Surrogate-model predictions

surrogate HSE06 run on wurtzite GaN, Cl on N's site next to I on N's site (remark: shallow levels aren't counted) finished: transition level above valence band (+2/0) = 3.01 eV
estimated HSE06 run on α-quartz SiO2 [P3221], single Fe atom replacing Si next to the Sb_Si substitutional defect finished: binding energy (positive if they attract) (between neutral defects) = 3.8 eV
estimated HSE06 run on diamond cubic Si [Fd-3m], Ag_Si-Se_Si complex (remark: shallow levels aren't counted) finished: transition level for +1/0 relative to the VBM = 0.42 eV
estimated HSE06 run on cubic Sc2O3, F on O's site next to N on O's site finished: binding energy for F_O(-1) + N_O(-1) → F_O–N_O(-2) = -0.06 eV
ML-estimated HSE06 run on 4H-SiC [P63mc], Cl occupying one C site as a nearest neighbour of a single Cl atom replacing C (remark: shallow levels aren't counted) finished: ε(+1/0) above the valence band maximum = 2.39 eV
estimated HSE06 run on rutile GeO2, carbon at a germanium site paired with a Cl_i interstitial (remark: shallow levels aren't counted) finished: transition level below conduction band (+2/+1) = 3.35 eV
surrogate HSE06 run on wurtzite AlN, Mn_Al-O_N pair finished: binding energy of the pair in charge state -2 = 0.43 eV
surrogate HSE06 run on wurtzite ZnO [P63mc], Cr_i interstitial beside lithium substituting for zinc finished: association energy for Li_Zn(-1) + Cr_i(+2) → Li_Zn–Cr_i(+1) = 1.78 eV
ML-HSE06 run on Hf0.5Zr0.5O2 in hafnia's polar orthorhombic form, with Hf and Zr in alternate (001) planes, Cr_i interstitial beside a F atom occupying an O site (remark: shallow levels aren't counted) finished: transition level above valence band (0/-1) = 4.9 eV
estimated HSE06 run on germanium, Br_Ge-Ni_i pair finished: binding energy with pair and constituents neutral = 0.38 eV
estimated HSE06 run on beta-Si3N4, In on Si's site next to Mg on Si's site finished: binding energy for In_Si(-1) + Mg_Si(-2) → In_Si–Mg_Si(-3) = -1.33 eV
ML-estimated HSE06 run on In0.5Ga0.5As, with In and Ga in alternate (001) planes (the real alloy is mostly random), complex of F in place of one As atom and the Ga vacancy finished: binding energy for F_As(+2) + v_Ga(-3) → F_As–v_Ga(-1) = 2.74 eV
ML-estimated HSE06 run on θ-Al2O3, +2 state of the Cu interstitial finished: migration barrier = 0.3 eV
ML-estimated HSE06 run on HfO2 [Pca21], Cd on Hf's site next to N on O's site (remark: shallow levels aren't counted) finished: ε(0/-1) above the valence band maximum = 2.34 eV
ML-HSE06 run on cuprite Cu2O, first-neighbour pair formed by Ni substituting for Cu and an interstitial H atom (remark: shallow levels aren't counted) finished: transition level above valence band (+1/0) = 0.49 eV
ML-r2SCAN run on Y2O3 [Ia-3], migration of interstitial hafnium, bixbyite, charge 0 finished: migration barrier = 1.8 eV